These calculated values have been blurred a little, so none is exact

With approximate HSE06, we obtain for Au migration by the interstitial mechanism in AlN (P63mc) (wurtzite, charge +1) a hopping barrier for long-range diffusion (within the (0 0 1) plane) of 0.66 eV.

Calculations on the Ta_Hf substitutional defect next to substitutional F on the O site in HfZrO4 (Pc) (an ordered alloy) with approximate HSE06 (remark: some electrons of Ta_Hf(-3) may be the host's own) yield an energy released by the reaction F_O(+1) + Ta_Hf(-3) → F_O–Ta_Hf(-2) of 0.36 eV.

Calculations on a vacancy on the Ga site beside substitutional S on the O sublattice in beta-Ga2O3 with approximate HSE06 (remark: S_O–v_Ga can rearrange into a lower defect; v_Ga can rearrange into a lower defect) yield a binding energy associated with S_O(0) + v_Ga(0) → S_O–v_Ga(0) of 4.24 eV.

Calculations on germanium hopping via vacancies in La2O3 (P-3m1) (hexagonal, on La's site, paired with a vacancy of La, charge -2) with approximate HSE06 (remark: The lowest form's or the saddle's largest moves, in the smaller cell and then in HSE06, add up to over 0.8 Å, so HSE06's value is less sure) yield an activation energy for migration (within the (0 0 1) plane) of 2.1 eV.

Calculations on the Al_Ti-Na_Sr complex in tetragonal SrTiO3 with approximate HSE06 (remark: sensitive to the host's soft mode; the perfect host can distort, which the reference lacks; the host may rearrange around Al_Ti–Na_Sr(0)) yield a thermodynamic charge transition level (0/-2) from the valence band of 0.86 eV.

With approximate HSE06, we obtain for C on O's site next to Ge on In's site in bixbyite In2O3 (remark: the host may rearrange around C_O–Ge_In(+7); C_O–Ge_In(+7) may not be converged; the host may rearrange around C_O–Ge_In(+5); C_O–Ge_In(+5) may not be converged) a thermodynamic +7/+5 level above the valence band of 0.94 eV.

Calculations on vacancy-assisted Re on Pt sites (with V_Pt) in Pt (fcc) with approximate r2SCAN yield an activation energy for migration (in all three dimensions) of 2.38 eV.

Calculations on oxygen at a sulfur site next to tantalum in place of one tungsten atom in 2H-WS2 (P63/mmc) with approximate HSE06 yield a binding energy for E_F pinned at the conduction band's bottom of 0.08 eV.